Surrogate-model predictions for known or invented materials (not simulated directly).

Compound; Symmetry; Theory; Remark; Result
tetragonal Li₃Rh₈Al₅; I4/mmm; ML-DFT (r2SCAN); -; formation enthalpy -0.8 eV/atom
tetragonal NdAu₂O₂; I4₁/amd; ML-DFT (r2SCAN); without LO-TO splitting; ω_max(Γ) 578 1/cm